These calculated values have been blurred a little, so none is exact.

Next is F in an interfacial interstitial site of the Si$_{0.5}$Ge$_{0.5}$/Si(001) heterostructure (areal density 1.69 × 10¹⁴ cm⁻²) (remark: the alloy is an ordered stand-in), where approximate HSE06 puts the segregation energy from bulk Si$_{0.5}$Ge$_{0.5}$ at 0.0 eV.
The approximate r2SCAN+rVV10 functional places the work per unit area to separate the interface into two free surfaces for Cmcm VB(010) on F-43m ScPdSb(110) (remark: this method failed a lab check: work of separation) at 2.7 J m⁻².
The table lists the approximate r2SCAN (VASP, unrelaxed, k points: 2) segregation energy E$_{seg}$ from the bulk for substitutional B on Si site 2 (2 Ge and 2 Si neighbors) in layer 3 of the a-Ti$_{0.62}$(Si,Ge)0.38/Si$_{0.5}$Ge$_{0.5}$ interface (sample 1) as about -0.1 eV.
The segregation energy normalized by the number of defects that approximate r2SCAN (VASP, on a learned potential's structure, cutoff ev: 450, mesh ang: 45) assigns to a Σ5(210) copper grain boundary with carbon segregated to interstitial site 3 in a 2-fold supercell is about -1.1 eV.
The value we adopt for the approximate HSE06 + SOC valence band lineup (Al$_{0.375}$Ga$_{0.625}$P measured from In$_{0.1875}$Ga$_{0.8125}$P) of AlGaP (Al content 37.5%)/InGaP (In content 18.75%), (001) orientation, at the in-plane lattice constant of Al$_{0.375}$Ga$_{0.625}$P is -0.43 eV.
What does approximate r2SCAN+rVV10 with HSE06 band edges give for the conduction band lineup (LaYO$_{3}$ measured from BaMoO$_{4}$) of orthorhombic LaYO$_{3}$(100) deposited on tetragonal BaMoO$_{4}$(001)? about 2.22 eV.
The complex binding energy for (P$_\text{Ge}$-H$_\text{i}$)$^{0}$ formed from P$_\text{Ge}^{+1}$ + H$_\text{i}^{-1}$ (positive if bound) for the phosphorus–hydrogen complex (P$_\text{Ge}$–H$_\text{i}$) in diamond-cubic germanium, according to approximate r²SCAN, is 1.24 eV.
If you need the partition energy in Si$_{0.75}$Ge$_{0.25}$ relative to Si for Cu in an interfacial interstitial site of the Si$_{0.75}$Ge$_{0.25}$/Si(110) heterostructure (areal density 1.19 × 10¹⁴ cm⁻²) (remark: the alloy is an ordered stand-in), approximate HSE06 gives 0.14 eV.
We report the approximate r2SCAN+rVV10 work per unit area to separate the interface into two free surfaces for monoclinic HgCdO$_{2}$(11$\bar{1}$) on top of tetragonal MgF$_{2}$(100) as 0.66 J m⁻².
Going by approximate r2SCAN+rVV10, the work per unit area to separate the interface into two free surfaces for Fm-3m BaTe(100) on R-3m UO2F2(0001) should be 0.07 J m⁻².
With approximate r²SCAN, the minimum computed energy of the pair at 4.26 Å relative to the pair at its shortest separation (total charge +2) for F on O's site next to Ta on Sn's site in rutile SnO2 (P42/mnm) is about -0.04 eV.
The short answer is that the approximate r2SCAN (Ansatz, on VASP's structure, spin orbit: False) change in electron Schottky barrier height for B for Si in plane 4 (site 2, with 4 Si as neighbours) at a contact of amorphous Hf0.50Si0.50 on Si, sample 1 is 0.8 eV.
The table lists the approximate r2SCAN+rVV10 with HSE06 band edges Schottky barrier Φ$_{n}$ for RuAl(110) in contact with wurtzite-type BeO(11$\bar{2}$0) as 5.3 eV.
Method: approximate r2SCAN+rVV10; property: W$_{ad}$ (unrelaxed); structure: the RuO$_{2}$(110)/monolayer ZrS$_{3}$ contact; value: 0.37 J m⁻².
